Surrogate-model predictions for real and hypothetical materials (not first-principles results):

ML-HSE06 gives the point defect N_Te in Ag₂TeO₃ (P2₁/c) (remark: further charges may be stable) an acceptor ionization energy (0/-) of 1.0 eV.

ML-HSE06 predicts that the point defect Mn_Mg in CaMg₃SiN₄ (I4₁/a) (remark: further charges may be stable) has an acceptor ionization energy (0/-) of 3.4 eV.

ML-DD-RSH-CAM predicts that the point defect S_Sn in SnS₂ (Fdd2) (remark: further charges may be stable) has an acceptor ionization energy (0/-) of 2.7 eV.

ML-HSE06 gives the point defect V_F in BaTeF (P2₁/c) (remark: further charges may be stable) an acceptor ionization energy (0/-) of 1.1 eV.